monoclinic Sr9Ca7Ga7PtRh7 in P2/c, No. 13 was studied in ML-r2SCAN+rVV10, where its intraband plasma frequency equals 1.84 eV.

orthorhombic LiPb2PaS5 in Cmc2_1, No. 36 was studied in ML-r2SCAN+rVV10, where its low-frequency dielectric constant equals 34.9.